Estimates, from a fitted model

# ML-estimated band gap [eV]; ML-estimated volume modulus [GPa]; ML-estimated fusion temperature [kelvins]; ML-estimated Debye temperature Θ_D [K]
AgSn₀.₅₁Sb₀.₄₉Se₂ = 0.87 43.7 900 169
CsYHg₀.₉₇Zn₀.₀₃Se₃ = 2.50 28.6 1300 159
LaF₀.₁₇₄H₂.₇₂₆ = 2.50 60 1300 381
Ce₀.₉₆Sm₀.₀₄VO₄ = 1.83 120 2000 405
Sm(SbS₂)₂ = 1.33 42.0 1100 235
SrLi₂SnSe₄ = 2.25 32.4 1200 219
Hg₀.₅Ba₀.₅ICl = 3.31 20.7 730 127
Sc₀.₄Al₀.₆Se = 1.26 43.4 1500 268